crystal, symmetry, system, functional, remark, result
orthorhombic yttrium copper platinum sulfide Y2Cu4Pt5S10, "Pmn21, orthorhombic", for T = 300 K, ML-DFT-r2SCAN, -, isotopically pure lattice thermal conductivity 1.60 W/(m K)
VGe2/InGaP2 (001) stack, -, -, ML-DFT-r2SCAN, -, interface energy 0.93 J/m²
ML GeSe/WSi2 (110) interface, -, -, ML-r²SCAN+rVV10, -, unrelaxed work of separation 1.59 J/m²
orthorhombic Ac2Tl6SI6F4 (100) surface, "Pnma, orthorhombic", from the bulk band edges, ML-r²SCAN+rVV10, -, ionization energy 5.63 eV
orthorhombic potassium platinum oxide K2PtO2, "Immm, orthorhombic", -, ML-DFT-r2SCAN, -, mean electron mass 1.88 m_e
amorphous Ta64La27Ti9 oxide, -, -, ML-r²SCAN+rVV10, a learned potential made the glass, formation energy -3.29 eV/atom
Ca2La14Sc3Au3, P63/mmc, -, ML-DFT-r2SCAN, -, shear modulus 15.9 GPa
CaPb2TeO6, P21/c, -, ML-DFT-r2SCAN, -, static permittivity 42.1
RhZrNbO6, P312, -, ML-PBE0, -, electronic permittivity 5.65
tetragonal Na4CaY3CuBr12Cl4 (110) surface, "P4122, tetragonal", -, ML-DFT-r2SCAN, -, ionization energy 5.41 eV
amorphous SiO2/HfO2 with an oxide layer of 50% Lu and 50% Sr, -, -, ML-DFT-r2SCAN, a learned potential made the glass; this method failed a lab check; the HfO2 is largely crystalline, threshold shift -0.751 V
trigonal InAlTeO6, "P-31c, trigonal", -, ML-DFT-r2SCAN, -, hole mass 5.7 m_e
monoclinic Rb6V3Mo2Br6Cl16, "Cm, monoclinic", -, ML-r²SCAN+U+rVV10, -, hole mass 6.0 m_e
trigonal Cs3Ca2Cd2RuF15, "P-3m1, trigonal", -, ML-HSEsol, without LO-TO splitting, top optical phonon 587 cm-1
C3SnO8, P1, (01-1) surface, ML-DFT-r2SCAN, -, surface energy 0.47 J/m2
GdMnSbO6, Cmmm, at 300 K, ML-r²SCAN+U, -, isotopically pure lattice thermal conductivity 13.1 W/(m K)